# ML estimates

We ran ML-r2SCAN meta-GGA on a (110) slab of tetragonal MnSiAsSe [I4/m] and found that its WF is 5.02 eV. We ran ML-r2SCAN meta-GGA on NbIrGa [P-6m2] and found that its formation energy from the elements is -0.59 eV per atom. We ran ML-r2SCAN+rVV10 on a-Hf0.68Si0.18Zn0.14O1.594N0.177 (remark: a learned potential made the glass) and found that its Young's modulus E is 133 GPa. When Ga0.6Zr0.4O1.24N0.31 on top of ML molybdenum disulfide is calculated with ML-r2SCAN with hybrid band edges (remark: a learned potential made the glass; this method failed a lab check), the conduction-edge offset (Ga0.6Zr0.4O1.24N0.31 minus MoS2) is 1.31 eV.